Estimated by a model fitted to DFT

zinc-blende GaAs (space group F-43m), C on Ga's site next to La on Ga's site by ML-HSE06 (remark: shallow levels aren't counted) → (+/0) thermodynamic transition level above the valence band edge 1.22 eV